Approximate values: calculated results with some random noise added.

With approximate r²SCAN+rVV10 with HSE06 band edges, the conduction band offset Ec(La₂SiO₅) − Ec(SnO₂) for P21/c La2SiO5(010) on P42/mnm SnO2(100) is about 4.4 eV.
Modelling a LaAsTe(001)/BaO(100) junction with approximate r²SCAN+rVV10 with HSE06 band edges, one finds that the conduction band offset Ec(LaAsTe) − Ec(BaO) is -0.63 eV.
With the approximate r²SCAN+rVV10 with HSE06 band edges functional, the conduction band offset Ec(As₂Se₃) − Ec(Pb₂ZrTiO₆) for P21/c As2Se3(010) on I4mm Pb2ZrTiO6(110) [perovskite (100)] works out to -1.3 eV.
According to approximate r²SCAN+rVV10 with HSE06 band edges, the conduction band offset Ec(SiO₂) − Ec(SnF₃) for a SiO₂(100) [I-42d]/SnF₃(110) junction equals 1.4 eV.
For the conduction band offset Ec(GdNbO₄) − Ec(BAs) of a GdNbO₄(110)/BAs(110) junction (remark: 4f levels left out), approximate r²SCAN+rVV10 with HSE06 band edges yields about 1.97 eV.
For the conduction band offset Ec(BaMoO₄) − Ec(K₃As) for I41/a BaMoO4(001) on P63/mmc K3As(10-11), the approximate r²SCAN+rVV10 with HSE06 band edges value is 0.9 eV.
Approximate r²SCAN+rVV10 with HSE06 band edges | a ZnV₂O₆(10-1)/c-BN(110) junction | conduction band offset Ec(ZnV₂O₆) − Ec(BN) | about -4.07 eV
For a Nb₂O₅(100)/SnO₂(101) junction, the conduction band offset Ec(Nb₂O₅) − Ec(SnO₂) at the approximate r²SCAN+rVV10 with HSE06 band edges level of theory is 1.39 eV.
The approximate r²SCAN+rVV10 with HSE06 band edges functional places the conduction band offset Ec(Ba₂ZnBi₂) − Ec(PbTe) for a Ba₂ZnBi₂(010)/PbTe(100) junction at about 0.57 eV.
Turning to a BaMgF₄(010)/CaCrO₄(101) junction, the approximate r²SCAN+rVV10 with HSE06 band edges conduction band offset Ec(BaMgF₄) − Ec(CaCrO₄) amounts to 3.41 eV.
For I4/mmm CaO2(001) on F-43m CdS(110), approximate r²SCAN+rVV10 with HSE06 band edges gives the conduction band offset Ec(CaO₂) − Ec(CdS) as 2.76 eV.
For a system consisting of a MnSe(100)/CdO(100) junction, the approximate r²SCAN+rVV10 with HSE06 band edges conduction band offset Ec(MnSe) − Ec(CdO) is 3.15 eV.
For a TiO₂(112) [I4₁/amd]/WO₃(001) junction, the conduction band offset Ec(TiO₂) − Ec(WO₃) at the approximate r²SCAN+rVV10 with HSE06 band edges level of theory is about 2.29 eV.
The approximate r²SCAN+rVV10 with HSE06 band edges prediction for the conduction band offset Ec(Pr₂O₃) − Ec(ZnS) of a trigonal Pr₂O₃(0001)/hexagonal ZnS(0001)A [4H polytype] junction (remark: 4f levels left out) is 0.50 eV.
Our approximate r²SCAN+rVV10 with HSE06 band edges estimate of the conduction band offset Ec(SrCN₂) − Ec(Ba₂ZnO₃) for R-3m SrCN2(01-12) on C2/c Ba2ZnO3(001) is 0.48 eV.
The predicted conduction band offset Ec(Zr₃GeO₈) − Ec(K₂PtCl₆) for a Zr₃GeO₈(001)/K₂PtCl₆(100) junction, using approximate r²SCAN+rVV10 with HSE06 band edges, is 1.56 eV.
Here the conduction band offset Ec(BaSb₂O₆) − Ec(Cu₂ZnSiTe₄) for a BaSb₂O₆(11-20)/Cu₂ZnSiTe₄(001) junction is given by approximate r²SCAN+rVV10 with HSE06 band edges as -0.06 eV.
The conduction band offset Ec(CaPdF₆) − Ec(AlGaN₂) that approximate r²SCAN+rVV10 with HSE06 band edges assigns to a CaPdF₆(01-12)/AlGaN₂(100) [wurtzite (11-20)] junction is -2.10 eV.
